Compound & Space group & Functional & Largest shear d [pC/N] \\
\hline
BaHgSiSe$_{4}$ & Ama2, orthorhombic & ML-r2SCAN+rVV10 and r2SCAN & 12.0 \\
CdFeBi$_{2}$NO$_{4}$ & R3, rhombohedral & ML-r²SCAN & 117 \\
BaCdGeSe4 & Ama2 & ML-r2SCAN+rVV10 and r2SCAN & 8.7 \\
wurtzite-stannite Cu$_{2}$CdSnS$_{4}$ & - & ML-r²SCAN & 9.0 \\
Mg$_{3}$TeSe$_{2}$ & Cc, monoclinic & ML-r²SCAN & 8.5 \\
ordered KSr$_{0.25}$Ca$_{0.75}$P$_{3}$O$_{9}$ & P$\bar{6}$c2, hexagonal & ML-r²SCAN & 6.5 \\
Sc3Be7Zn7O19 & I-42d & ML-r²SCAN & 1.53 \\
ordered Sr$_{0.75}$Ca$_{0.25}$HfO$_{3}$ & Pm, monoclinic & ML-r²SCAN & 2.71 \\
LiMg$_{2}$Co$_{3}$H$_{8}$ & R3m, rhombohedral & ML-r2SCAN+U and HSE06 & 5.5 \\
Sr$_{3}$Y$_{2}$Sc$_{2}$Mn$_{2}$Cd$_{3}$O$_{16}$ & Amm2, orthorhombic & ML-r2SCAN+U and HSE06 & 5.3 \\
Al7F10 & R32 & ML-r2SCAN+rVV10 and r2SCAN & 6.7 \\
Sr$_{6}$Ni$_{5}$O$_{15}$ & R32, rhombohedral & ML-r2SCAN+U and HSE06 & 3.7 \\
K$_{6}$CoSe$_{4}$ & P6$_{3}$mc, hexagonal & ML-r2SCAN+rVV10 and HSE06 & 32.2 \\
CdGaAsS & P-42m & ML-r2SCAN+rVV10 and r2SCAN & 3.6 \\
HgBeO2 & Pna21 & ML-r²SCAN & 10.5 \\
LaScCF2 & P3m1 & ML-r²SCAN & 18.8 \\
AgLi$_{2}$TaTe$_{4}$ & P$\bar{4}$2m, tetragonal & ML-r²SCAN & 10.9 \\
GaScO$_{3}$ & R32, rhombohedral & ML-r²SCAN & 5.2 \\
BiInO$_{3}$ & Pna2$_{1}$, orthorhombic & ML-r²SCAN & 48 \\
CaMgO$_{2}$ & I$\bar{4}$2d, tetragonal & ML-r²SCAN & 54 \\
ordered GaSb$_{0.8}$P$_{0.2}$ & I$\bar{4}$, tetragonal & ML-r²SCAN & 5.6 \\
Hg3SrN2F2 & Cm & ML-r²SCAN & 16.3 \\
CdAlON & Pca2$_{1}$, orthorhombic & ML-r²SCAN & 12.9 \\
YSeCl & P6$_{3}$mc, hexagonal & ML-r2SCAN+rVV10 and r2SCAN & 4.8 \\
PdGeS & Pca2$_{1}$, orthorhombic & ML-r²SCAN & 5.4 \\
Ba$_{6}$Ni$_{5}$O$_{15}$ & R32, rhombohedral & ML-r2SCAN+U and HSE06 & 4.0 \\
BaSr2Y2Cu2S7 & P31m & ML-r2SCAN+rVV10 and r2SCAN & 8.1 \\
Na$_{3}$Sc$_{2}$SbS$_{6}$ & Pm, monoclinic & ML-r²SCAN & 12.8 \\
Ga$_{2}$S$_{3}$ & I4$_{1}$md, tetragonal & ML-r2SCAN+rVV10 and r2SCAN & 3.8 \\
HgZn2S3 & Cc & ML-r2SCAN+rVV10 and r2SCAN & 8.8 \\
AgZn$_{2}$InS$_{4}$ & I$\bar{4}$2m, tetragonal & ML-r²SCAN & 7.4 \\